{"compound": "fluorite-structured ThO₂ (111) with a Cu (111) overlayer", "method": "ML-r2SCAN+rVV10", "remark": "this method failed a lab check", "work of separation [J/m²]": 0.94}
{"compound": "P63/mmc Ti2AlC(0001) on Cmcm SrSn(001)", "method": "ML-r2SCAN+rVV10", "remark": "this method failed a lab check", "work of separation [J/m²]": 2.26}
{"compound": "Br₇F₇SSeSr₂", "space_group": "#11", "method": "ML-r2SCAN+U", "remark": "without LO-TO splitting", "highest zone-center phonon [cm-1]": 694}
{"compound": "PdCu on top of Ge (001)", "method": "ML-r2SCAN with HSE06 band edges", "remark": "this method failed a lab check", "electron barrier [eV]": 0.59}
{"compound": "ZrIr₂ on top of ZnS (001)", "method": "ML-r2SCAN with HSE06 band edges", "remark": "this method failed a lab check", "electron barrier [eV]": 0.92}
{"compound": "As₁₁Sb₁₃Te₂₈Se₄₈ glass", "method": "an ML model of a learned potential", "density [g/cm³]": 5.06}
{"compound": "Er (0001)/Ge₃N₄ (101̄0) contact", "method": "ML-r2SCAN+rVV10 with HSE06 band edges", "remark": "this method failed a lab check; 4f levels left out", "electron barrier [eV]": 1.03}
{"compound": "Mg₃O₈ThTl₂", "space_group": "#12", "method": "ML-r2SCAN", "electronic permittivity": 4.40}
{"compound": "AuSb₃Zr₂", "space_group": "#115", "system": "(112) face", "method": "ML-r2SCAN", "surface energy [J/m2]": 0.96}
{"compound": "ζ-Fe2N-structured Mo₂C (110) with a Mg (0001) overlayer", "method": "ML-r2SCAN+rVV10", "remark": "this method failed a lab check", "work of separation [J/m²]": 2.74}
{"compound": "Pm-3m MgAu(110) on Fm-3m Cu(100), fit 4", "method": "ML-r2SCAN+rVV10", "remark": "this method failed a lab check", "work of separation [J/m²]": 2.53}
{"compound": "YMnSb3", "space_group": "Pbcm", "system": "neutral Sb vacancy, Sb-rich", "method": "ML-r2SCAN", "formation energy [eV]": 0.93}
{"compound": "AlSb₀.₆₂₅P₀.₃₇₅/In₀.₃₁₂₅Al₀.₁₈₇₅Ga₀.₅As heterojunction, coherently strained to (001)-oriented GaP₀.₅Sb₀.₅", "method": "ML-HSE06 with spin–orbit coupling", "remark": "this method failed a lab check", "hole barrier from the first layer into the second [eV]": 0.22}
{"compound": "amorphous Te66Hf34 oxide", "method": "ML-r2SCAN+rVV10", "remark": "a learned potential made the glass", "formation energy [eV/atom]": -1.96}
{"compound": "Ir₈Sc₃Zr", "space_group": "#160", "system": "Sc_Zr + Zr_Sc antisite pair, charge: 0", "method": "ML-r2SCAN", "energy to exchange two nearby atoms [eV]": -0.23}
{"compound": "Si₀.₅₆₂₅Ge₀.₃₁₂₅Sn₀.₁₂₅/Ge₀.₃₁₂₅Si₀.₆₈₇₅ heterojunction, coherently strained to (001)-oriented Si", "method": "ML-HSE06 with spin–orbit coupling", "remark": "this method failed a lab check", "hole barrier from the first layer into the second [eV]": 0.43}
{"compound": "C₂NNb₄", "space_group": "#139", "system": "(110) face", "method": "ML-r2SCAN", "work function [eV]": 3.37}
{"compound": "Ge3Te2S4", "space_group": "Pm", "method": "ML-HSEsol", "static dielectric constant": 8.9}
{"compound": "SrCd2S3", "space_group": "P-3m1", "system": "interstitial S", "method": "ML-HSE06", "remark": "further charges may be stable", "transition level above valence band (+1/0) [eV]": 0.52}
{"compound": "Ge₄Se₆Si", "space_group": "#9", "system": "substitutional Pd impurity at the Ge site", "method": "an ML model of the study of a defect (r2SCAN+rVV10, against HSE06's band edges)", "remark": "further charges may be stable", "defect's formation energy in mid-gap, under the growth that favours it [eV]": 1.05}
{"compound": "CdZnSbAs", "space_group": "P21/c", "system": "(100) surface", "method": "ML-r2SCAN+rVV10", "surface energy [J/m2]": 0.54}
{"compound": "(SiO₂)₀.₇₄(BaO)₀.₂₆ glass", "method": "an ML model of a learned potential", "density [g/cm³]": 3.13}
{"compound": "HfO₂ (001) (tetragonal zirconia type) with an Al₃Sc (111) overlayer", "method": "ML-r2SCAN+rVV10", "remark": "this method failed a lab check", "work of separation [J/m²]": 1.32}
{"compound": "amorphous Ge42Sb8Se50", "method": "an ML model of a learned potential", "density [g/cm³]": 4.75}